ML estimates for known or invented materials (not first-principles results).

[ML-r2SCAN meta-GGA] NiSe4Zn3 (P31c): hole-polaron binding energy Eb = 22.7 meV
[ML-r2SCAN meta-GGA] Na4P2PdS8 (P-1): hole-polaron binding energy Eb = 104 meV
[ML-r2SCAN meta-GGA] NaSc3GeTe7 (P63): hole-polaron binding energy Eb = 17.4 meV
[ML-r2SCAN meta-GGA] YF3 (R-3c): hole-polaron binding energy Eb = 493 meV
[ML-r2SCAN meta-GGA] Al5As3S3 (Pmm2): hole-polaron binding energy Eb = 44 meV
[ML-r²SCAN+rVV10 and r²SCAN] Mg2Ga2Te2Se3 (P-3m1): hole-polaron binding energy Eb = 39 meV
[ML-r²SCAN+rVV10 and r²SCAN] In2LaMn2Te3 (C2): hole-polaron binding energy Eb = 18.4 meV
[ML-r2SCAN meta-GGA] BiF3 (R-3c): hole-polaron binding energy Eb = 271 meV
[ML-r2SCAN meta-GGA] B5In2LaO12 (P-1): hole-polaron binding energy Eb = 393 meV
[ML-r²SCAN+rVV10 and r²SCAN] GaInSe3 (Cmc2_1): hole-polaron binding energy Eb = 27.5 meV
[ML-r²SCAN+rVV10 and r²SCAN] BaLa2O4 (P4_2/m): hole-polaron binding energy Eb = 295 meV
[ML-r²SCAN+rVV10 and r²SCAN] AlInMgSe3Te (P-1): hole-polaron binding energy Eb = 40 meV
[ML-r2SCAN meta-GGA] AlO18Ra6Ru3Sc (P2_1): hole-polaron binding energy Eb = 186 meV
[ML-r2SCAN meta-GGA] BiTiSbO6 (P4bm): hole-polaron binding energy Eb = 189 meV
[ML-r2SCAN meta-GGA] CdGe2Rb2S6 (Cc): hole-polaron binding energy Eb = 96 meV
[ML-r2SCAN meta-GGA] B2O5Ti (Cmcm): hole-polaron binding energy Eb = 283 meV